compound; method; remark; work of separation [J/m^2]
BaTa2F12 homobilayer; ML-r2SCAN+rVV10; this method failed a lab check; 0.299
bilayer Pb2Sb2S5; ML-r2SCAN+rVV10; this method failed a lab check; 0.297
bilayer GeI2; ML-r2SCAN+rVV10; this method failed a lab check; 0.202
bilayer Na2Pt(OH)6; ML-r2SCAN+rVV10; this method failed a lab check; 0.620
bilayer TiTeSe; ML-r2SCAN+rVV10; this method failed a lab check; 0.331
ZrSeS homobilayer; ML-r2SCAN+rVV10; this method failed a lab check; 0.278
ZrTeSe homobilayer; ML-r2SCAN+rVV10; this method failed a lab check; 0.295
TaFe2Te3 homobilayer; ML-r2SCAN+rVV10; this method failed a lab check; 0.340